Estimated by a model fitted to DFT

TiTc(100) (Pm-3m) on K2HgO2(001) (I4/mmm) by ML-predicted r2SCAN+rVV10 (remark: this method failed a lab check: work of separation) => interface separation energy 0.7 J m⁻²
ZnCr2O4(100) (Fd-3m) on InGaAs2(001) (P-4m2) [zincblende (100)] by ML-predicted r2SCAN+rVV10 => interface separation energy 1.5 J m⁻²
YSi(010) (Cmcm) on IrO2(100) (P42/mnm) by ML-predicted r2SCAN+rVV10 => interface separation energy 5 J m⁻²
Nb(111) (Im-3m) on Zr5Al3C(0001) (P63/mcm) by ML-predicted r2SCAN+rVV10 => interface separation energy 4.5 J m⁻²